Estimated by a model fitted to DFT

1. monoclinic HfO2, C on Hf's site next to P on Hf's site: surrogate HSE06 defect-pair binding energy for C_Hf(+3) + P_Hf(+1) → C_Hf–P_Hf(+4) 0.9 eV
2. monoclinic ZrO2, N on O's site next to W on Zr's site: ML-predicted HSE06 fixed-charge binding energy (q = +4) -0.43 eV
3. silicon, interstitial Ni atom immediately neighbouring the Ni interstitial: surrogate HSE06 binding energy (positive if they attract) (Ni_i(0) + Ni_i(0) → Ni_i–Ni_i(0)) 0.12 eV
4. wurtzite AlN (space group P63mc), As on N's site next to Li on Al's site: ML-predicted HSE06 E_B (neutral) 2.94 eV